Machine-learning estimates, not calculations

According to ML-HSE06, the O_As-N_i pair in zinc-blende GaAs (remark: shallow levels aren't counted) has a ε(+1/0) − E_V of 0.02 eV.
According to ML-HSE06, Hf on Zr's site next to Zr on O's site in monoclinic ZrO2 (remark: shallow levels aren't counted) has a +4/+2 level relative to the VBM of 3.08 eV.
At the estimated HSE06 level, the Cl_Ge substitutional defect as a nearest neighbour of C on the Ge sublattice in germanium (remark: shallow levels aren't counted) shows a ε(+1/0) − E_V of 0.57 eV.
At the ML-HSE06 level, Al on In's site next to Te on O's site in bixbyite In2O3 (remark: shallow levels aren't counted) shows a ε(+6/+4) above the valence band maximum of 0.6 eV.
According to surrogate HSE06, the F_O-Mg_Be complex in bromellite (BeO) (remark: shallow levels aren't counted) has an energy of the +1/-1 transition above the valence band top of 7.19 eV.
According to ML-estimated HSE06, a nearest-neighbor pair of tellurium in place of one oxygen atom and substitutional magnesium on the aluminum sublattice in α-Al2O3 (remark: shallow levels aren't counted) has a ε(+1/0) above the valence band maximum of 2.21 eV.
At the surrogate HSE06 level, a complex of B replacing a Si atom and substitutional Sc on the C sublattice in 4H-SiC (remark: shallow levels aren't counted) shows a transition level above valence band (0/-1) of 1.78 eV.
At the ML-estimated HSE06 level, a complex of the Mg_Ga substitutional defect and the C interstitial at nearest-neighbour separation in β-Ga2O3 (remark: shallow levels aren't counted) shows a (+2/+1) level measured from the valence band maximum of 0.36 eV.